Estimated by a model fitted to DFT

estimated HSE06 gives Nb occupying one Al site immediately neighbouring C substituting for N in wurtzite AlN (space group P63mc) an energy released by the reaction C_N(-1) + Nb_Al(0) → C_N–Nb_Al(-1) of 0.29 eV.
ML-predicted HSE06 gives Si on Ga's site next to interstitial F in zinc-blende GaAs (space group F-43m) a binding energy of the 0 complex of 0.49 eV.
ML-predicted HSE06 predicts that the F_N-V_N pair in wurtzite GaN (space group P63mc) has a complex binding energy for total charge -1 of 0.88 eV.
surrogate HSE06 predicts that a single C interstitial with the Co_i defect as its nearest neighbour in C (space group Fd-3m) has a binding energy at E_F = mid-gap of 2.51 eV.
ML-HSE06 gives a single Si vacancy in the first coordination shell of an extra Fe atom between lattice sites in diamond cubic Si a pair binding energy for a Fermi level at mid-gap of 1.96 eV.
ML-HSE06 gives a complex of a C_Mg substitution and F substituting for O in rock-salt MgO a complex binding energy, C_Mg(-2) + F_O(+1) → C_Mg–F_O(-1) of 2 eV.
ML-estimated HSE06 gives substitutional Ag on the Zr site in the first coordination shell of Ba on the Zr sublattice in baddeleyite (ZrO2) a binding energy (positive if they attract) (Ag_Zr(0) + Ba_Zr(0) → Ag_Zr–Ba_Zr(0)) of 1.37 eV.
ML-predicted HSE06 gives a complex of Al in place of one Hf atom and a Fe atom occupying a Hf site in HfO2 (space group Pca21) a binding energy of the -3 complex of -0.11 eV.
ML-estimated HSE06 gives interstitial Fe next to interstitial Na in cubic Sc2O3 a binding energy (attraction positive) for Fe_i(+1) + Na_i(+1) → Fe_i–Na_i(+2) of -0.14 eV.
surrogate HSE06 gives substitutional Te on the Ge sublattice paired with an extra, interstitial O atom in diamond-cubic Ge a binding energy for all-neutral constituents of 0.11 eV.
ML-predicted HSE06 predicts that Na on the Zn sublattice and Ti at a site normally held by Zn side by side in zincite (ZnO) has a pair binding energy at total charge +1 of 1.13 eV.
ML-predicted HSE06 predicts that the Sc_Zn-W_Zn complex in zinc-blende ZnS has a E_B (neutral) of 0.81 eV.
estimated HSE06 gives a C_Ti substitution next to a Re_Ti substitution in anatase TiO2 a binding energy of the complex formed via C_Ti(0) + Re_Ti(+1) → C_Ti–Re_Ti(+1) of 0.41 eV.
ML-predicted HSE06 gives a complex of C substituting for O and a Fe interstitial in wurtzite BeO a pair binding energy at total charge +2 of 2.98 eV.
ML-HSE06 predicts that Cu at an Al site beside substitutional Cl on the As sublattice in zinc-blende AlAs has a fixed-charge binding energy for Cl_As(+1) + Cu_Al(-2) → Cl_As–Cu_Al(-1) of 1.46 eV.
ML-predicted HSE06 gives Ca on In's site next to Sc on In's site in c-In2O3 a binding energy of the complex formed via Ca_In(0) + Sc_In(0) → Ca_In–Sc_In(0) of 0.34 eV.